Estimates, from a fitted model

Columns: ML-estimated formation enthalpy [eV/atom]; ML-estimated Debye characteristic temperature [kelvin]; ML-estimated compression modulus [GPa]; ML-estimated thermal conductivity [W/(cm K)]; ML-estimated modulus of rigidity [gigapascals]
CeBaP$_{2}$ = -1.4 255 57 0.0173 30.7
HoNdO$_{3}$ = -3.8 403 150 0.0218 73
Mg$_{2}$CaKF$_{7}$ = -3.8 489 69 0.0263 37.3
AgTl$_{2}$EuCl$_{6}$ = -1.5 139 28 0.0052 8.5
MgP2 (space group P21/c) = -0.53 415 51 0.069 25.8
SnPtAg$_{2}$Se$_{4}$ = -0.30 161 45 0.0061 14.1
S0.61IAuSe0.39 = -0.05 118 20 0.0060 8.8
AuS = -0.04 143 35 0.0408 14.0
BaSr(PO3)2 = -3.1 349 61 0.0163 29.6
BaNiC$_{2}$S$_{6}$ = -0.68 243 30 0.0126 14.9
Hf0.25Nb0.75C0.964 = -0.8 708 280 0.369 202
Cu$_{2}$Cl = -0.42 212 50 0.0199 14.2
NbAl$_{1.21}$Cu$_{0.79}$ = -0.40 437 160 0.232 88
Ge$_{2}$Ir = -0.29 255 170 0.180 41.8
SiZr3O8 = -3.6 534 220 0.050 70
GaIn$_{2}$ = -0.03 153 46 0.58 11.3
Li$_{2}$NNaO$_{3}$ = -1.4 431 35 0.0186 19.9
CeNaRb$_{2}$Br$_{6}$ = -2.1 146 16 0.0065 7.7
tetragonal BeSeO$_{4}$ (space group I$\bar{4}$) = -1.5 395 32 0.113 28.1
Sn$_{3}$Tl$_{4}$Br$_{10}$ = -0.9 123 17 0.00334 8.5
O2Fe3Si = -1.3 497 160 0.071 72
Rh$_{2}$Ti = -0.62 362 220 0.165 86
Ti$_{0.95}$Al$_{0.05}$H$_{1.5}$ = -0.45 632 120 0.151 55
Sb3Pd (space group I-42m) = -0.28 209 80 0.113 29.7
Fe$_{0.84}$Co$_{0.16}$Se = -0.38 213 41 0.0218 21.1
CrAg$_{2}$S$_{4}$ = -0.35 186 29 0.0101 11.8
Ca$_{3}$P$_{2}$ = -1.3 364 48 0.0387 25.8
W$_{4}$Eu$_{2}$O$_{11}$ = -2.5 370 140 0.0350 68
HfCd9Hg3S14 = -0.71 193 56 0.0115 16.3
monoclinic Pr$_{2}$O$_{6}$Se (space group C2/c) = -2.6 379 120 0.0284 49.2
Na3Zn2 = 0.00 197 17 0.396 6.4
CaPrO$_{5}$N = -2.3 390 80 0.0157 32.9